Task: estimate the ML-r²SCAN with HSE06 band edges result for a native Cd interstitial in Cd2MgO3 (space group Imm2, No. 44) (in the growth environment that most promotes this defect) (remark: further charges may be stable).
Answer: formation energy with the Fermi level at midgap 0.44 eV

Task: estimate the ML-r²SCAN+rVV10 result for CuPd(110) on SiC(110) (zinc blende structure) (remark: this method failed a lab check).
Answer: work of separation 3.21 J/m^2

Task: estimate the ML-r²SCAN+rVV10 result for C10H4Cl5NO2S (space group P-1).
Answer: mh 7.6 m₀

Q: What does ML-DD-RSH-CAM give for Mg incorporated on the Cu sublattice in SnCu2GeSe4 (space group P3_121, No. 152) (remark: further charges may be stable)?
A: The (+/0) charge transition level above the VBM is 1.34 eV.

Q: What does ML-r²SCAN+rVV10 with HSE06 band edges give for ML SnO contacted by As(0001) (remark: this method failed a lab check)?
A: The electron Schottky barrier is 2.04 eV.

Task: estimate the ML-DFT (r2SCAN) result for SrLaAg2Sb3S8 (space group R-3m, No. 166).
Answer: ε∞ (r2SCAN) 10.9

Q: What does ML-hybrid DFT (HSE06) give for CsMnPuO6 (space group P312, No. 149)?
A: The predicted bandgap energy is 2.47 eV.

Task: estimate the ML-r²SCAN+rVV10 result for ML WSi2N4 contacted by VSe2.
Answer: unrelaxed work of adhesion 0.31 J/m^2

Q: What does ML-r²SCAN+rVV10 with HSE06 band edges give for monolayer PbI2 on Ni(100) (remark: this method failed a lab check)?
A: The electron Schottky barrier is 1.00 eV.

Task: estimate the ML-r²SCAN with HSE06's shift result for non-crystalline HfLaTaOxNy (Hf:La:Ta = 51:36:13, O:N = 59:41) (remark: a learned potential made the glass; this method failed a lab check).
Answer: predicted optical gap E_opt from Tauc extrapolation 3.36 eV

Task: estimate the ML-r²SCAN+rVV10 result for Bi8CdMg7Se20 (space group P3m1, No. 156).
Answer: predicted bandgap energy 1.10 eV

Q: What does ML-r²SCAN+rVV10 with HSE06 band edges give for GdInO3(10-10)/InP(110) (remark: 4f levels left out)?
A: The valence-band offset (GdInO3 minus InP) is -1.87 eV.

Task: estimate the ML-r²SCAN+rVV10 result for non-crystalline AlTiZrOxNy (Al:Ti:Zr = 42:38:20, O:N = 62:38) (remark: a learned potential made the glass).
Answer: Young's modulus of elasticity 159 GPa

Task: estimate the ML-r²SCAN with HSE06 band edges result for a Sn antisite on the Be site in BeSnAs2 (space group I-42d, No. 122) (in the growth environment that most promotes this defect) (remark: further charges may be stable).
Answer: formation energy with the Fermi level at midgap 1.25 eV

Q: What does ML-DFT (r2SCAN) give for PtSi3P2 (space group P1, No. 1)?
A: The electron band mass is 0.268 m₀.

Task: estimate the ML-r²SCAN+rVV10 result for Cs2PtBr4F2 (space group I4/mmm, No. 139).
Answer: predicted bandgap energy 1.59 eV

Q: What does ML-HSE06+D3 give for In4Te3Se3 (space group C2, No. 5)?
A: The E_f is -0.51 eV atom⁻¹.

Q: What does ML-r²SCAN+rVV10 give for non-crystalline Ti–La–Ta–O (16.8 at.% Ti, 9.4 at.% La, 7.4 at.% Ta and 66.3 at.% O) (remark: a learned potential made the glass)?
A: The E_form is -3.42 eV atom⁻¹.

Q: What does ML-hybrid DFT (HSE06) give for H14C14N3O2 (space group P-1)?
A: The predicted bandgap energy is 3.05 eV.

Task: estimate the ML-DFT (r2SCAN) result for Li6Y3Ge4Au8 (space group C2/m, No. 12).
Answer: predicted bandgap energy 0.00 eV

Task: estimate the ML-r²SCAN+rVV10 with HSE06 band edges result for Nb4O5(100) on GaPO4(10-12) (remark: this method failed a lab check).
Answer: electron Schottky barrier 2.02 eV

Task: estimate the ML-DFT (r2SCAN) result for TiS on Ga2AsP(001).
Answer: interfacial energy 0.81 J/m^2

Q: What does ML-r²SCAN+D4 give for LiGa3GeBiSb (space group R3m, No. 160)?
A: The bulk modulus B0 is 49.0 GPa.

Q: What does ML-DFT (r2SCAN) give for La16Sc3Zn2In15Rh4 (space group P4/mmm, No. 123)?
A: The predicted bandgap energy is 0.00 eV.